Calculated results with some random noise added

{"formula": "CdTe", "sg": "F-43m", "case": "vacancy-assisted Ni on Cd sites (with V_Cd) [-2], zinc-blende, unpaired electrons: 2", "xc": "approximate r2SCAN", "migration barrier (in all three dimensions) [eV]": 1.01}
{"formula": "zinc-blende BN", "sg": "F-43m, #216", "case": "interstitial vanadium diffusion, charge state +2, unpaired electrons: 3", "xc": "approximate HSE", "remark": "If the spin changes on the way, to 1 unpaired electrons, the barrier in r2SCAN could be as low as 1.42 eV; If the spin changes on the way, to 1 unpaired electrons, the barrier in HSE06 could be as low as 1.44 eV", "migration barrier (in all three dimensions) [eV]": 2.23}
{"formula": "BeO", "case": "C_O–V_O complex in the 0 charge state, wurtzite", "xc": "approximate HSE06", "kinetic barrier to long-range diffusion (within the (0 0 1) plane) [eV]": 3}
{"formula": "BAs", "case": "diffusing Zr interstitials, q = 0, zinc-blende", "xc": "approximate r2SCAN", "migration barrier (in all three dimensions) [eV]": 1.88}
{"formula": "4H-SiC", "case": "O_C–V_C complex in the 0 charge state", "xc": "approximate r2SCAN", "kinetic barrier to long-range diffusion (within the (0 0 1) plane) [eV]": 3.34}
{"formula": "WS2", "case": "H interstitial with charge +1, bulk 2H", "xc": "approximate HSE06", "migration barrier (within the (0 0 1) plane) [eV]": 0.19}
{"formula": "Y2O3", "case": "interstitial Ge atom in charge state +4, bixbyite", "xc": "approximate r2SCAN", "hopping barrier for long-range diffusion (in all three dimensions) [eV]": 2.14}
{"formula": "GaAs", "sg": "F-43m", "case": "Cl(i) with charge +1, zinc-blende", "xc": "approximate HSE06", "activation energy for migration (in all three dimensions) [eV]": 1.08}
{"formula": "GaP", "sg": "F-43m", "case": "Au migration by the interstitial mechanism, zinc-blende, charge +1", "xc": "approximate HSE06", "migration barrier (in all three dimensions) [eV]": 0.28}
{"formula": "In2O3", "sg": "Ia-3", "case": "Mg migration by the vacancy mechanism, bixbyite, on In's site, paired with a vacancy of In, charge -4", "xc": "approximate r2SCAN", "remark": "The guest and the vacancy have formal charges of one sign, so they may repel, and be kept together only by the definition", "migration barrier (in all three dimensions) [eV]": 2.05}
{"formula": "ZrN", "case": "Ag substituting Zr and migrating via a Zr vacancy, rock-salt", "xc": "approximate r2SCAN", "migration barrier (in all three dimensions) [eV]": 3.4}
{"formula": "Hf0.5Zr0.5O2 in hafnia's polar orthorhombic form, with Hf and Zr in alternate (001) planes", "case": "B interstitial in the -1 charge state", "xc": "approximate HSE06", "diffusion barrier (along [0 0 1]) [eV]": 1.71}